VPd₂ on a CdS(0001) substrate
functional: ML-r2SCAN with HSE06 band edges
remark: this method failed a lab check
electron barrier height: 0.03 eV

half-Heusler LiAlGe(110)/tetragonal CuInS₂(101) heterostructure
functional: ML-r2SCAN+rVV10 with HSE06 band edges
Ev(LiAlGe) - Ev(CuInS₂): 1.07 eV

monolayer arsenene contacted by NiAl(110)
functional: ML-r2SCAN+rVV10 with HSE06 band edges
remark: this method failed a lab check
electron barrier height: 0.66 eV

SnFeLiO₄ (101) surface (Imma)
functional: ML-DFT-r2SCAN
VBM depth below vacuum: 4.80 eV

Ta(110) on ZnO(101̄0)
functional: ML-r2SCAN+rVV10
remark: this method failed a lab check
work of separation: 2.77 J m-2

C15 PrMg₂(111)/cubic Ga(110) stack, coincidence cell 4
functional: ML-r2SCAN+rVV10
remark: this method failed a lab check
work of separation: 2.24 J m-2

amorphous Ge42As11S21Se26
functional: ML-r2SCAN+rVV10
remark: a learned potential made the glass
energy of formation: -0.12 eV per atom

La2Y5Sc2Si3Pt12 (I-4m2), (101) surface
functional: ML-DFT-r2SCAN
surface formation energy: 1.35 J m-2

a-Ga₀.₀₄Ge₀.₄₈Te₀.₄₈
functional: ML-r2SCAN+rVV10
remark: a learned potential made the glass
modulus of elasticity in tension: 31.8 GPa

Pt₂Si on a 4H-SiC(0001̄) substrate
functional: ML-DFT-r2SCAN
interfacial energy γ: 1.35 J m-2

W₃Tl₂Se₅S₄ (P1̄)
functional: ML-r2SCAN and r2SCAN+rVV10
static relative permittivity: 13.2

In0.5625Al0.4375P/Zn0.1875Mg0.8125S on InP(110)
functional: ML-HSE06 with spin–orbit coupling
remark: this method failed a lab check
Ec(Zn₀.₁₈₇₅Mg₀.₈₁₂₅S) - Ec(In₀.₅₆₂₅Al₀.₄₃₇₅P): 0.17 eV

Y2Cu3Si5 (Ibam)
functional: ML-DFT-r2SCAN
ρ(300 K): 22.8 uOhm cm

amorphous As29Si8S63
functional: ML-r2SCAN+D3
remark: a learned potential made the glass
ΔEf: -0.20 eV per atom

NiCu₂S₄ (Imma)
functional: ML-DFT-r2SCAN
unscreened plasma frequency: 2.88 eV

MgBa₂As₂ (010) surface (Cmc2₁), from the bulk band edges
functional: ML-DFT-HSE06
VBM depth below vacuum: 3.15 eV

Y₂CoSm₄ (C2/m)
functional: ML-DFT-r2SCAN
ρ(300 K): 166 uOhm cm

Ti₄CN₃ (P2/c)
functional: ML-DFT-PBEsol
ρ(300 K): 15.3 uOhm cm

MgCdGe2As4 (I-4), (100) surface, from the bulk band edges
functional: ML-DFT-r2SCAN
VBM depth below vacuum: 5.08 eV

hexagonal AlN(101̄0)/hexagonal MoTe₂(0001) heterostructure
functional: ML-r2SCAN+rVV10 with HSE06 band edges
Ev(AlN) - Ev(MoTe₂): -1.47 eV

Ir₁₃Co₅Mn₂ (Cm), Ir_Mn + Mn_Ir antisite pair, charge: 0
functional: ML-DFT-r2SCAN
total energy change on exchanging the positions of two nearby atoms: -0.19 eV

cubic LaB₆(111)/hexagonal WSe₂(0001) stack
functional: ML-r2SCAN+rVV10
remark: this method failed a lab check
work of separation: 0.41 J m-2

YCu2 on GaN(0001)
functional: ML-r2SCAN with HSE06 band edges
remark: this method failed a lab check
electron barrier height: 0.97 eV

C₄H₁₁NO₃S (P2₁/c)
functional: ML-r2SCAN+rVV10
G-modulus: 7.4 GPa

VTi on top of a-HfSiO₄
functional: ML-DFT-r2SCAN
remark: a learned potential made the glass; this method failed a lab check
gate electrode EWF: 4.00 eV

Pt(001) on WO3(−101) (monoclinic tungsten trioxide structure)
functional: ML-r2SCAN+rVV10
remark: this method failed a lab check
work of separation: 0.58 J m-2

tetragonal double perovskite WZnSr₂O₆
functional: ML-DFT-HSE06
high-frequency dielectric constant ε∞: 4.13

WSc₂N₄ (P2₁/m)
functional: ML-r2SCAN+rVV10
bulk modulus: 143 GPa

IrAl₃ (Pnma), neutral Ir vacancy (V_Ir), Ir-rich conditions
functional: ML-DFT-r2SCAN
E_f: 3.96 eV

interface of In₀.₅Al₀.₅As₀.₅Sb₀.₅ with In₀.₉₃₇₅Ga₀.₀₆₂₅P₀.₃₁₂₅Sb₀.₆₈₇₅ on a (001) Al₀.₉₃₇₅Ga₀.₀₆₂₅Sb substrate
functional: ML-HSE06 with spin–orbit coupling
remark: this method failed a lab check
Ev(In₀.₅Al₀.₅As₀.₅Sb₀.₅) - Ev(In₀.₉₃₇₅Ga₀.₀₆₂₅P₀.₃₁₂₅Sb₀.₆₈₇₅): -0.39 eV

ZnSeO₃(H₂O) bilayer
functional: ML-r2SCAN+rVV10
remark: this method failed a lab check
work of separation: 0.267 J m-2

ScY on top of a-Al₂O₃, interfacial oxygen 7 nm⁻²
functional: ML-DFT-r2SCAN
remark: a learned potential made the glass
unrelaxed work of adhesion: 3.03 J m-2